WCrSeIr [Pmmm] | ML-r2SCAN meta-GGA | bulk modulus 126 GPa
LuRbS3Zn [Cmcm, No. 63] | ML-r2SCAN+rVV10 | mean electron effective mass 0.62 electron masses
GeMnO6Zn2 [R3, No. 146] | ML-r2SCAN meta-GGA | static dielectric constant 17.5
In2N5Sc3 [Pm, No. 6] | ML-HSE06 hybrid DFT | estimated band gap 1.54 eV
Co2FeTb2 [Immm, No. 71] | ML-r2SCAN meta-GGA | bulk modulus 91 GPa
amorphous iron-niobium-silicon (46 at.% Fe, 3 at.% Nb and 51 at.% Si) | ML-r2SCAN meta-GGA (remark: a learned potential made the glass) | formation energy -0.04 eV/atom
Pnnm CuSe2(010) on P42/mnm MgF2(110) | ML-r2SCAN+rVV10 (remark: this method failed a lab check) | work of separation 0.31 J/m²
bilayer NiBi2Te4 | ML-r2SCAN+rVV10 (remark: this method failed a lab check) | work of separation 0.341 J/m²
a-Si28.4Ti6.7O54.5N10.4 | ML-r2SCAN+rVV10 (remark: a learned potential made the glass) | formation energy -2.65 eV/atom
cubic Y2Ti2O7(110) with a cubic KBr(100) overlayer | ML-r2SCAN+rVV10 with HSE06 band edges | valence offset (film less substrate) 0.29 eV
Ga2AsP [P-4m2], interstitial P | ML-HSE06 hybrid DFT (remark: further charges may be stable) | transition level above valence band (+1/0) 0.73 eV
In0.3125Ga0.6875As0.75Sb0.25/Zn0.125Mg0.875S0.375Te0.625 on ZnTe(001) | ML-HSE06+SOC (remark: this method failed a lab check) | hole barrier from the first layer into the second 1.15 eV